Learned estimates of DFT results for materials that may not exist:

Y3Ga4Sb7O21 (Pbam) | ML-r2SCAN | bulk modulus: 85 GPa
monolayer WSi2N4/Rh (111) | ML-r²SCAN+rVV10 with HSE06 band edges (remark: this method failed a lab check) | electron barrier: 1.4 eV
V2W2O11 (C2/m) | ML-r²SCAN+U | shear modulus: 51 GPa
a-SiO2/a-HfO2 (oxide layer: 75% La + 25% V) | ML-r2SCAN (remark: a learned potential made the glass; this method failed a lab check; the HfO2 is largely crystalline) | threshold shift: -0.50 V
GaN (10-10) contacted by V2C | ML-r²SCAN with HSE06 band edges (remark: this method failed a lab check) | electron barrier: 0.6 eV
a-SiO2/a-HfO2 (oxide layer: 75% Al + 25% Sn) | ML-r2SCAN (remark: a learned potential made the glass; this method failed a lab check; the HfO2 is largely crystalline) | threshold shift: 0.09 V
Rb2NiCl5 (I4mm) | ML-HSE06 | estimated band gap: 1.2 eV
Cs3NbTe4 (P4/mmm) | ML-r2SCAN | bulk modulus: 12 GPa